Approximate values from a learned model for real and hypothetical materials (not calculations):

formula & theory & remark & result \\
\hline
GaN/Zr0.6Ho0.4O1.1N0.47 interface & ML-r2SCAN with hybrid band edges & a learned potential made the glass; this method failed a lab check; 4f levels left out & conduction band offset ΔEc (positive if lower in GaN) 0.86 eV \\
GaN/Ta0.7Tm0.3O2.2 interface & ML-r2SCAN with hybrid band edges & a learned potential made the glass; this method failed a lab check; 4f levels left out & conduction band offset ΔEc (positive if lower in GaN) 1.50 eV \\
4H-SiC/Mg0.8Sc0.2O0.94N0.1 interface & ML-r2SCAN with hybrid band edges & a learned potential made the glass; this method failed a lab check & conduction band offset ΔEc (positive if lower in 4H-SiC) -0.20 eV \\
GaN/Zn0.8Sc0.2O1.1 interface & ML-r2SCAN with hybrid band edges & a learned potential made the glass; this method failed a lab check & conduction band offset ΔEc (positive if lower in GaN) -0.19 eV \\
AlGaAs2/Si0.7P0.3O2.15 interface & ML-r2SCAN with hybrid band edges & a learned potential made the glass; this method failed a lab check & conduction band offset ΔEc (positive if lower in AlGaAs2) 2.91 eV \\
SiGe/La0.9B0.1O1.5 interface & ML-r2SCAN with hybrid band edges & a learned potential made the glass; this method failed a lab check & conduction band offset ΔEc (positive if lower in SiGe) 2.32 eV \\
amorphous Si2B2O7 on GaN & ML-r2SCAN with hybrid band edges & a learned potential made the glass; this method failed a lab check & conduction band offset ΔEc (positive if lower in GaN) 4.44 eV \\
InGaAs2/Hf0.9B0.1O1.95 interface & ML-r2SCAN with hybrid band edges & a learned potential made the glass; this method failed a lab check & conduction band offset ΔEc (positive if lower in InGaAs2) 2.98 eV \\
GaAs/Ti0.6Ta0.4O1.89N0.21 interface & ML-r2SCAN with hybrid band edges & a learned potential made the glass; this method failed a lab check & conduction band offset ΔEc (positive if lower in GaAs) 0.65 eV \\
InGaSb2/La2O3 interface & ML-r2SCAN with hybrid band edges & a learned potential made the glass; this method failed a lab check & conduction band offset ΔEc (positive if lower in InGaSb2) 2.88 eV \\
amorphous Dy0.6Al0.4O1.5 on 4H-SiC & ML-r2SCAN with hybrid band edges & a learned potential made the glass; this method failed a lab check; 4f levels left out & conduction band offset ΔEc (positive if lower in 4H-SiC) 0.51 eV \\
amorphous Al1O1.29P0.14 on 3C-SiC & ML-r2SCAN with hybrid band edges & a learned potential made the glass; this method failed a lab check & conduction band offset ΔEc (positive if lower in 3C-SiC) 2.52 eV \\